ML-r2SCAN with HSE06 band edges gives the O-terminated diamond(100)–Au3Cu interface (remark: this method failed a lab check) an n-type SBH of 2.63 eV.

ML-HSE06, on the structure from r2SCANh predicts that NaLiSbAsS4 (space group C2) has a high-frequency dielectric constant (HSE06) of 6.59.

ML-r2SCAN+rVV10 with HSE06 band edges gives tetragonal LaCuOS(101) covered by hexagonal Cr2AlC(0001) (remark: this method failed a lab check) an n-type SBH of 1.24 eV.

ML-r2SCAN+rVV10 predicts that a film of hexagonal Cr2AlC(0001) on B2 HoMg(100) (remark: this method failed a lab check) has a work of separation of 3.21 J m-2.